Estimates, from a fitted model

For each compound: ML-estimated band gap [eV]; ML-estimated melting point T_m [K]; ML-estimated bulk modulus [GPa]
Ga0.64Sb1.36Te0.06 = 0.58 803 48
P0.2Sb0.8H5CO3 = 4.22 494 16
Cl1 In1 Te1 = 2.37 814 21
Ba0.34Sn0.66PdGe2O6 = 2.45 1451 90
Ag2 Cr1 Se4 = 0.59 805 26
Nb2PdS5.82O0.18 = 0.88 1357 51
Ag2 Cd1 I10 Sb2 = 1.95 606 17
Hf1.94Zr0.06N2O = 3.14 2677 210
GaP0.5N0.5H15C6Cl3 = 4.83 336 9
AgCdAs0.9Sb0.1S3 = 2.12 878 37
Br2 O15 S4 = 3.66 384 14
KZn4In5Se12 = 1.94 1211 32
Al1 As1 Mg1 O1 (P63mc) = 2.51 1774 90
CuGa0.72Cr0.28O2 = 2.70 1716 170
V0.0071Fe1.984P0.0024O3 = 2.18 1751 210
Ba3TbGaO6 = 4.37 1947 100